Machine-learning estimates, not calculations

Tl (0001) bonded to V-terminated V3Si (001) was studied in estimated r2SCAN+rVV10 (remark: this method has passed no lab check, and failed one on pairs that react), where its work of separation equals 1.8 J/m2.

hexagonal C (0001) on body-centered cubic Li (110) was studied in estimated r2SCAN+rVV10, where its work of separation equals 0.9 J/m2.

Within estimated r2SCAN+rVV10, hexagonal NbSe2 (0001) on orthorhombic AlO2H (100) (remark: this method failed a lab check: work of separation) is found to have a work of separation of 0.2 J/m2.

cubic Laves phase YRh2 (110) on face-centered cubic Al (111) was studied in estimated r2SCAN+rVV10, where its work of separation equals 3.8 J/m2.

cubic TbHg (110) on trigonal ZrSe2 (0001) was studied in estimated r2SCAN+rVV10 (remark: this method failed a lab check: work of separation), where its work of separation equals 1.4 J/m2.

antifluorite Ir2P (110) on fcc Cu (111) was studied in estimated r2SCAN+rVV10, where its work of separation equals 3.2 J/m2.

Ni (111) bonded to Al2SiO5 (101) was studied in estimated r2SCAN+rVV10 (remark: this method failed a lab check: a work of adhesion's change between two substrates), where its work of separation equals 1 J/m2.

Within estimated r2SCAN+rVV10, tetragonal PdHg (101) on monoclinic SrAl4O7 (110) (remark: this method failed a lab check: work of separation) is found to have a work of separation of 0.9 J/m2.

Within estimated r2SCAN+rVV10, β-ZrMo2O8 (20-1) on tetragonal Bi2O2Se (101) is found to have a work of separation of 0.4 J/m2.

P63/mmc Tc(0001) on I4/mcm Ir3Si(101) was studied in estimated r2SCAN+rVV10, where its work of separation equals 5.5 J/m2.

Within estimated r2SCAN+rVV10, Pnma CaSnO3(010) on R-3m Al4C3(0001) is found to have a work of separation of 1.8 J/m2.

L12 VRh3 (110) on rhombohedral Ti5Al2C3 (0001) was studied in estimated r2SCAN+rVV10, where its work of separation equals 5.2 J/m2.

Within estimated r2SCAN+rVV10, P63/mmc AlTi4N3(0001) on Pnma GdAlO3(001) (remark: this method failed a lab check: work of separation) is found to have a work of separation of 2.4 J/m2.

Pnma Ru2Si(010) on I4/m Nb5Te4(100) was studied in estimated r2SCAN+rVV10, where its work of separation equals 1.2 J/m2.

Within estimated r2SCAN+rVV10, TaN (11-20) [P-6m2] on orthorhombic Pd3S (110) is found to have a work of separation of 3.3 J/m2.

hexagonal ZrB2 (10-11) on cubic TlBr (110) was studied in estimated r2SCAN+rVV10 (remark: this method failed a lab check: work of separation), where its work of separation equals 1 J/m2.

tetragonal CrO2 (110) on β-Zr2N2S (0001) was studied in estimated r2SCAN+rVV10 (remark: this method failed a lab check: work of separation), where its work of separation equals 1.3 J/m2.

cubic LaRh2 (111) on cubic CoGa (111) was studied in estimated r2SCAN+rVV10, where its work of separation equals 3.1 J/m2.

I4/mcm Co2B(101) on P21/m ZrTe3(001) was studied in estimated r2SCAN+rVV10, where its work of separation equals 1.6 J/m2.

Within estimated r2SCAN+rVV10, Cu3Au-type VIr3 (111) on hexagonal AlN (0001)A (remark: this method failed a lab check: work of separation) is found to have a work of separation of 3.2 J/m2.

Within estimated r2SCAN+rVV10, P4/mmm TiAl(110) on Pnma LaScO3(001) (remark: this method failed a lab check: work of separation) is found to have a work of separation of 1.6 J/m2.

Within estimated r2SCAN+rVV10, Pt3Sn(111) on HfO2(001) (baddeleyite structure) (remark: this method failed a lab check: a work of adhesion's change between two substrates) is found to have a work of separation of 1.1 J/m2.

Pm-3m RuAl(110) on P42/ncm AuBr(001) was studied in estimated r2SCAN+rVV10 (remark: this method failed a lab check: work of separation), where its work of separation equals 0.8 J/m2.

Within estimated r2SCAN+rVV10, orthorhombic LaYO3 (100) on orthorhombic Zn2SnO4 (010) [spinel (110)] is found to have a work of separation of 2 J/m2.

Within estimated r2SCAN+rVV10, hexagonal BN (0001) on tetragonal FeGa3 (111) is found to have a work of separation of 0.3 J/m2.

Fd-3m PrPt2(110) on P-4m2 AlInP2(112) [zincblende (110)] was studied in estimated r2SCAN+rVV10 (remark: this method failed a lab check: work of separation), where its work of separation equals 2.2 J/m2.

trigonal Ti2O (0001) on L12 Ni3Si (100) was studied in estimated r2SCAN+rVV10, where its work of separation equals 6 J/m2.

Fd-3m YRh2(111) on Pm-3m ScRh3(100) was studied in estimated r2SCAN+rVV10, where its work of separation equals 4.1 J/m2.

Fddd TiSi2(010) on P-6m2 LiPd(0001) was studied in estimated r2SCAN+rVV10, where its work of separation equals 3.4 J/m2.

tetragonal Pt2Si (100) on cubic AlAs (110) was studied in estimated r2SCAN+rVV10 (remark: this method failed a lab check: work of separation), where its work of separation equals 1.9 J/m2.

Zr (0001) bonded to ZnO (10−10) was studied in estimated r2SCAN+rVV10 (remark: this method failed a lab check: a work of adhesion's change between two substrates), where its work of separation equals 2.8 J/m2.

MAX-phase Zr2InN (0001) on rhombohedral SrCN2 (11-20) was studied in estimated r2SCAN+rVV10 (remark: this method failed a lab check: work of separation), where its work of separation equals 1.1 J/m2.